# Output of a DFT surrogate for real and hypothetical materials (not first-principles results)

Calculations on Cs2O4OsRb (C2) with ML-hybrid DFT (HSE06) yield an ε∞ of 3.07.